Surrogate-model predictions

At the surrogate r2SCAN+rVV10 level, NiSb₂(010) grown on MnTiO₃(011̄2) (remark: this method failed a lab check: work of separation) shows a separation work of 0.66 J m⁻².

According to surrogate r2SCAN+rVV10, Ba₃P₁₄(010) grown on ScAuSn(100) has a separation work of 1.02 J m⁻².

According to surrogate r2SCAN+rVV10, Fd-3m LaRh2(111) on P-1 CaGe2O5(010) (remark: this method failed a lab check: work of separation) has a separation work of 1.4 J m⁻².

According to surrogate r2SCAN+rVV10, the LaOBr(001)/K(110) interface (remark: this method failed a lab check: a work of adhesion's change between two substrates) has an ideal work of separation (W_sep) of 0.35 J m⁻².